Machine-learning estimates, not calculations

Calculations on Im-3m Cr(111) on R3c BaB2O4(11-20) with surrogate r2SCAN+rVV10 (remark: this method failed a lab check: work of separation) yield an interfacial work of separation of 1.06 J/m^2. Calculations on a hexagonal PtSn(10$\bar{1}$0)/orthorhombic BaB$_{2}$Se$_{6}$(001) junction with surrogate r2SCAN+rVV10 (remark: this method failed a lab check: work of separation) yield an interfacial work of separation of 0.42 J/m^2. With surrogate r2SCAN+rVV10, we obtain for a P-AuBr(001)/cubic perovskite RbGeI$_{3}$(100) junction an interfacial work of separation of 0.15 J/m^2. With surrogate r2SCAN+rVV10, we obtain for a tetragonal Ba$_{2}$Nb$_{5}$O$_{9}$(001)/rhombohedral GeTe(11$\bar{2}$0) junction (remark: this method failed a lab check: work of separation) an interfacial work of separation of 1.02 J/m^2. Calculations on a cubic LaMg(111)/D019 Ti$_{3}$Al(0001) junction with surrogate r2SCAN+rVV10 yield an interfacial work of separation of 2.4 J/m^2. Calculations on an orthorhombic SrCaSi(001)/trigonal ZrS$_{2}$(0001) junction with surrogate r2SCAN+rVV10 yield an interfacial work of separation of 1.18 J/m^2. Calculations on Pm-3m YPd3(111) on C2/m As2Te3(100) with surrogate r2SCAN+rVV10 (remark: this method failed a lab check: work of separation) yield an interfacial work of separation of 1.5 J/m^2. Calculations on Cmc21 MoP2(021) on Fm-3m MgO(100) with surrogate r2SCAN+rVV10 (remark: this method failed a lab check: work of separation) yield an interfacial work of separation of 0.52 J/m^2. Calculations on a hexagonal YCu$_{5}$(0001)/orthorhombic Cu$_{3}$Ge(100) junction with surrogate r2SCAN+rVV10 yield an interfacial work of separation of 3.01 J/m^2. Calculations on Im-3m Cr(110) on Fd-3m LiGa(110) with surrogate r2SCAN+rVV10 yield an interfacial work of separation of 3 J/m^2. Calculations on I-43d Y2C3(100) on Pm-3m BaSnO3(100) with surrogate r2SCAN+rVV10 (remark: this method failed a lab check: work of separation) yield an interfacial work of separation of 3.12 J/m^2. With surrogate r2SCAN+rVV10, we obtain for Fd-3m Lu2Sn2O7(110) on C2/m SrBi2O4(100) an interfacial work of separation of 0.68 J/m^2. Calculations on a cubic YZn(100)/cubic RbCl(100) junction with surrogate r2SCAN+rVV10 (remark: this method failed a lab check: work of separation) yield an interfacial work of separation of 0.28 J/m^2. Calculations on P6422 TaSi2(10-10) on P21/m HfSe3(001) with surrogate r2SCAN+rVV10 (remark: this method failed a lab check: work of separation) yield an interfacial work of separation of 1.68 J/m^2. With surrogate r2SCAN+rVV10, we obtain for a cubic LaNi$_{2}$(110)/cubic SrTl(111) junction an interfacial work of separation of 1.81 J/m^2. With surrogate r2SCAN+rVV10, we obtain for F-43m LiZnN(100) on I41/a ZrGeO4(001) an interfacial work of separation of 1.05 J/m^2.